Estimated by a model fitted to DFT

We ran ML-estimated r2SCAN+rVV10 on a TaB2 (0001)/PdCu3 (110) stack and found that its interfacial work of separation is 4.22 J/m^2.
We ran ML-estimated r2SCAN+rVV10 on a LuIr2 (110)/cubic C (110) stack (remark: this method failed a lab check: work of separation) and found that its interfacial work of separation is 4.56 J/m^2.
We ran ML-estimated r2SCAN+rVV10 on Fm-3m AcH2(111) on Pm-3m TiIr3(111) and found that its interfacial work of separation is 2.85 J/m^2.
We ran ML-estimated r2SCAN+rVV10 on a Pd (100)/TaON (100) stack (remark: this method failed a lab check: work of separation) and found that its interfacial work of separation is 1.34 J/m^2.
We ran ML-estimated r2SCAN+rVV10 on I4/mmm NbPd3(001) on Pnma Sb2S3(100) (remark: this method failed a lab check: work of separation) and found that its interfacial work of separation is 2.36 J/m^2.
When a TaB2 (10-11)/LiPd (0001) stack is calculated with ML-estimated r2SCAN+rVV10, the interfacial work of separation is 2.84 J/m^2.
We ran ML-estimated r2SCAN+rVV10 on the La (111)–TaN (110) (rock salt type) interface (remark: this method has passed no lab check, and failed one on pairs that react) and found that its interfacial work of separation is 3.49 J/m^2.
We ran ML-estimated r2SCAN+rVV10 on a ZrMo2O8 (11-1)/ZrS2 (0001) stack and found that its interfacial work of separation is 0.26 J/m^2.
We ran ML-estimated r2SCAN+rVV10 on an Ag (100)/Mo3Ga (111) stack and found that its interfacial work of separation is 2.68 J/m^2.
We ran ML-estimated r2SCAN+rVV10 on a SrCO3 (101)/SiO2 (001) (P41212) stack and found that its interfacial work of separation is 1.54 J/m^2.
We ran ML-estimated r2SCAN+rVV10 on a Zr (0001)/Mo3Si (110) stack and found that its interfacial work of separation is 4.36 J/m^2.
When Pm-3m YPd3(110) on I-42d AgAlSe2(101) is calculated with ML-estimated r2SCAN+rVV10 (remark: this method failed a lab check: work of separation), the interfacial work of separation is 1.74 J/m^2.
When a cubic HfO2 (111)/MgV2O6 (10-1) stack is calculated with ML-estimated r2SCAN+rVV10, the interfacial work of separation is 0.76 J/m^2.
We ran ML-estimated r2SCAN+rVV10 on Fm-3m RbCl(110) on P-3m1 SrMg2N2(0001) and found that its interfacial work of separation is 0.27 J/m^2.
We ran ML-estimated r2SCAN+rVV10 on the Co (0001)–rock salt-structured KBr (001) interface (remark: this method failed a lab check: a work of adhesion's change between two substrates) and found that its interfacial work of separation is 0.42 J/m^2.
When the La (111)–FeB-structured TiSi (110) interface is calculated with ML-estimated r2SCAN+rVV10 (remark: this method has passed no lab check, and failed one on pairs that react), the interfacial work of separation is 2.38 J/m^2.
We ran ML-estimated r2SCAN+rVV10 on P42/mnm IrO2(100) on Pa-3 MgSe2(110) (remark: this method failed a lab check: work of separation) and found that its interfacial work of separation is 1.81 J/m^2.
When a VNi3 (112)/TiAl3 (112) stack is calculated with ML-estimated r2SCAN+rVV10, the interfacial work of separation is 4.29 J/m^2.
When a WP2 (010)/Te2SO7 (010) stack is calculated with ML-estimated r2SCAN+rVV10 (remark: this method failed a lab check: work of separation), the interfacial work of separation is 0.17 J/m^2.
We ran ML-estimated r2SCAN+rVV10 on a LaRh2 (110)/rhombohedral Ga2O3 (01-12) stack (remark: this method failed a lab check: work of separation) and found that its interfacial work of separation is 2.37 J/m^2.
We ran ML-estimated r2SCAN+rVV10 on the Nb (110)–TaN-terminated TaN (0001) (ε-TaN type) interface (remark: this method has passed no lab check, and failed one on pairs that react) and found that its interfacial work of separation is 4.16 J/m^2.
When a TaS3 (10-2)/Ba2ZnAs2 (010) stack is calculated with ML-estimated r2SCAN+rVV10 (remark: this method failed a lab check: work of separation), the interfacial work of separation is 0.56 J/m^2.
When a V3B4 (001)/Ru (0001) stack is calculated with ML-estimated r2SCAN+rVV10, the interfacial work of separation is 5.23 J/m^2.
We ran ML-estimated r2SCAN+rVV10 on a Cu (100)/VB (001) stack and found that its interfacial work of separation is 3.8 J/m^2.
When a PtAl (100)/SiC (100) (F-43m) stack is calculated with ML-estimated r2SCAN+rVV10 (remark: this method failed a lab check: work of separation), the interfacial work of separation is 3.8 J/m^2.
When a Ba2Nb5O9 (001)/MoC (10-10) stack is calculated with ML-estimated r2SCAN+rVV10, the interfacial work of separation is 3.11 J/m^2.
When a BiOCl (001)/Mg3Sb2 (0001) stack is calculated with ML-estimated r2SCAN+rVV10, the interfacial work of separation is 0.49 J/m^2.
We ran ML-estimated r2SCAN+rVV10 on a RbLuSe2 (10-14)/SrAgP (10-10) stack and found that its interfacial work of separation is 0.61 J/m^2.
We ran ML-estimated r2SCAN+rVV10 on the RuAl (110)–ζ-Fe2N-structured V2C (110) interface (remark: this method has passed no lab check, and failed one on pairs that react) and found that its interfacial work of separation is 4.38 J/m^2.
When a TiPtGe (100)/PbBrF (001) stack is calculated with ML-estimated r2SCAN+rVV10, the interfacial work of separation is 0.96 J/m^2.
When a hexagonal CdS (10-10)/ZnF2 (110) stack is calculated with ML-estimated r2SCAN+rVV10, the interfacial work of separation is 0.87 J/m^2.
When I4/m Ti5Te4(100) on Pnma Sr3GeO(100) is calculated with ML-estimated r2SCAN+rVV10 (remark: this method failed a lab check: work of separation), the interfacial work of separation is 0.75 J/m^2.